Rough figures, taken from calculations and perturbed at random

The H_i defect and a single C atom replacing O side by side in monoclinic ZrO2 (P21/c) was studied in approximate HSE06 (remark: C_O–H_i(+5) may not be converged; the host may rearrange around C_O(+4)), where its complex binding energy, C_O(+4) + H_i(+1) → C_O–H_i(+5) equals 0.39 eV. Interstitial W atoms in charge state +1 in Ge (Fd-3m) (diamond-cubic, unpaired electrons: 1) was studied in approximate r2SCAN (remark: The search reached its limit of time before it had tried every likely hop, so a lower path is likelier than usual; If the spin changes on the way, to 3 unpaired electrons, the barrier in r2SCAN in the smaller cell could be as low as 0.66 eV), where its migration barrier (in all three dimensions) equals 0.96 eV. Within approximate HSE06, B substituting for Si paired with a single Li interstitial at nearest-neighbour distance in alpha-quartz SiO2 (P3221) is found to have a stabilization energy of the pair in B_Si(0) + Li_i(+1) → B_Si–Li_i(+1) of 0.15 eV. The H_i defect paired with a single O vacancy at nearest-neighbour distance in β-Ga2O3 was studied in approximate HSE06 (remark: the atom fills the vacancy), where its binding energy of the neutral pair equals 0.4 eV.